# Estimates from a network trained on simulations for possibly hypothetical materials (not calculations)

At the ML-r²SCANh level, CuSiSe2 (#122) shows a high-frequency dielectric constant of 7.88.

According to ML-r²SCAN with HSE06's shift, amorphous Zr69P19Ni12 oxide (remark: a learned potential made the glass; this method failed a lab check) has an estimated Tauc gap energy ET of 5.10 eV.